ML-r2SCAN predicts that triclinic La₂MgAl₂O₇ (lanthanum magnesium aluminum oxide) (No. 1) has an ε(0) of 19.5. ML-r2SCAN predicts that the (120) surface of orthorhombic Cu2 Ge1 Hg1 Te4 (No. 31) (from the bulk band edges) has an ionization potential (IP) of 4.71 eV. ML-r2SCAN+rVV10 with HSE06 band edges gives P-3m1 SnS₂(0001)/F-43m GaAs(110) a valence band offset of SnS₂ with respect to GaAs of -1.88 eV. ML-r2SCAN and r2SCAN+rVV10 gives monoclinic ScNbCo₂Sb₂ (scandium niobium cobalt antimonide) (No. 5) an ε(0) of 28.0.